# Neural-network predictions for materials that may not exist (not first-principles results)

We ran ML-r²SCAN on GdMg₃Sc₄Ga₄Ag₈ (No. 139) and found that its optical reflectivity R at 450 nm is 50.1 %.